Machine-learning estimates, not calculations

Crystal & Functional & Remark & W$_{sep}$ [J m⁻²] \\
\hline
tetragonal CaWO$_{4}$(001)/tetragonal AgYTe$_{2}$(001) & estimated r2SCAN+rVV10 & - & 0.58 \\
cubic LaH$_{2}$(110)/hexagonal NbGe$_{2}$(10$\bar{1}$0) & estimated r2SCAN+rVV10 & - & 2.05 \\
cubic Nb$_{3}$Au(100)/cubic BaO(100) & estimated r2SCAN+rVV10 & this method failed a lab check: work of separation & 1.57 \\
P63/mmc Ru(10-11) on Fm-3m NbC(100) & estimated r2SCAN+rVV10 & - & 3.78 \\
monoclinic TaAs$_{2}$(20$\bar{1}$)/hexagonal ZrNi$_{3}$(10$\bar{1}$0) & estimated r2SCAN+rVV10 & - & 3.48 \\
tetragonal Zr$_{3}$Si(110)/monoclinic La$_{2}$Si$_{2}$O$_{7}$(011) & estimated r2SCAN+rVV10 & this method failed a lab check: work of separation & 1.69 \\
tetragonal CuAu(101)/tetragonal YSi$_{2}$(001) & estimated r2SCAN+rVV10 & - & 2.4 \\
cubic TiRu(100)/rhombohedral Ti$_{2}$O$_{3}$(0001) & estimated r2SCAN+rVV10 & - & 2.79 \\
Al$_{3}$Sc(111) deposited on Ru-terminated RuSi(111) & estimated r2SCAN+rVV10 & this method has passed no lab check, and failed one on pairs that react & 3.68 \\
cubic ZnSe(100)/cubic SrZrO$_{3}$(100) & estimated r2SCAN+rVV10 & - & 1.18 \\
orthorhombic Pt$_{3}$Ge$_{2}$(100)/TaN(11$\bar{2}$0) [P$\bar{6}$m2] & estimated r2SCAN+rVV10 & - & 3.29 \\
hexagonal WC(10$\bar{1}$0)/cubic ZnS(110) & estimated r2SCAN+rVV10 & this method failed a lab check: work of separation & 0.9 \\